Machine-learning estimates, not calculations

Calculations on interstitial Cd diffusion in 3C-SiC (F-43m, #216) (neutral charge state) with ML-estimated HSE06 yield a migration barrier of 1.72 eV. Calculations on the Vac(Hf)–Y(Hf) complex in ferroelectric orthorhombic HfO2 with surrogate HSE06 (remark: shallow levels aren't counted) yield a transition level above valence band (-3/-5) of 2.18 eV.